Source of all values: a machine-learned model estimating the named method's output, not calculations or measurements. Some random noise has been added.

Using estimated r²SCAN+rVV10, we find that the work of separation (relaxed, with the impurity staying on whichever surface gives the lower energy) for the interface between Ag(001) and TeO₂(101) containing an amount of N equivalent to 1/3 ML (remark: this method failed a lab check: a work of adhesion's change between two substrates) is 0.6 J m-2.
The estimated r²SCAN relaxed work of separation (impurity left on the energetically preferred surface) for the Re(0001)/Hf-terminated SrHfO₃(010) interface after the addition of N at 11.0 atoms per nm² (remark: not checked against measurements) is about 0.56 J m-2.
Estimated r²SCAN interfacial segregation energy (energy at the preferred interface site, taking the semiconductor interior as zero) for a single F interstitial at the plane of contact between Ag₃Sn and Si(001) (remark: an idealized interface): about -1.60 eV.
Within estimated HSE, the binding energy (positive if they attract) (between neutral defects) for the V_O–La_Sn center in tetragonal SnO comes to 0.3 eV.
The entry for the ZrSi₂/Ge(111) interface with the Ni interstitial (remark: an idealized interface) records the estimated r²SCAN dopant segregation energy (best interface site relative to the semiconductor interior, negative if the interface is preferred) as -1.83 eV.
Note that the estimated r²SCAN+rVV10 relaxed work of separation (impurity left on the energetically preferred surface) for the Cu(001)/MgB₂(101̄1) interface with S at 9.9 atoms per nm² (remark: this method has passed no lab check, and failed one on pairs that react) is 1.83 J m-2.
Next is an overlayer of Pd(001) on β-silicon nitride-type Si₃N₄(0001) with an amount of P equivalent to 0.60 ML at the buried interface (remark: not checked against measurements), where estimated r²SCAN puts the relaxed separation work (lower of the values for leaving the impurity on the film or on the substrate) at 0.78 J m-2.
[estimated r²SCAN] The bulk-to-interface segregation energy for Zn at an interstitial site at the interface that Si(111) forms with Pd₂Ge (Fe2P type) (remark: an idealized interface) is -2.2 eV.
In the estimated r²SCAN description of an interface holding S impurities at 3.1e14 cm⁻² between Hf(0001) and LiCl(001) (remark: not checked against measurements), the relaxed separation energy per unit area is 0.1 J m-2.
With the estimated r²SCAN functional, the interfacial segregation energy (energy at the preferred interface site, taking the semiconductor interior as zero) for an interface between NbNi₃ (relaxed from COD 1522733) and Si(001) containing the P_Si substitutional defect (remark: an idealized interface) works out to -0.54 eV.
Note that the estimated HSE pair binding energy for neutral defects (energy released on pairing) for a vacancy of W next to Co on W's site in 2H-WS2 (P63/mmc) is about 0.2 eV.
Our estimated r²SCAN estimate of the interfacial work of separation (both surfaces relaxed, impurity retained by the one that binds it more strongly) for Sn(100) on β-gallia-type Ga₂O₃(100) with N impurities at 8.1e14 cm⁻² between them (remark: not checked against measurements) is 0.4 J m-2.
Estimated HSE predicts the binding energy (positive if they attract) (between neutral defects) for a complex of an interstitial Au atom and Ca substituting for Zn in InGaZnO4 (indium gallium zinc oxide) (P2/m, an ordered alloy) to be -0.4 eV.
Within the estimated r²SCAN approximation, the segregation energy per atom (most stable interface position minus a position inside the semiconductor) for an interface between PdSi and SiGe(110) containing an interstitial F atom (remark: an idealized interface) takes the value -1.4 eV.
Method: estimated HSE; property: pair binding energy (neutral charge states, negative if unbound); structure: a pair of adjacent defects in 1L MoTe₂ comprising an adsorbed Pd atom and Ga at a site normally held by Te; value: 1.3 eV.
Applied to interstitial Ag next to interstitial Al in C (Fd-3m), estimated HSE gives the binding energy (neutral defects, isolated defects minus complex) as 3.0 eV.
What does estimated r²SCAN give for the energy of segregation (dopant at the optimal interface site minus dopant in the semiconductor) of P occupying one Ge site in the interfacial region of Ti₅Si₃ (Mn5Si3 type)/Ge(001) (remark: an idealized interface)? -2.0 eV.
Estimated HSE predicts the E_bind for neutral pair from neutral constituents (energy cost of separating the pair) for the W_Sn–Nb_i complex in rutile SnO2 (No. 136) to be 1.0 eV.
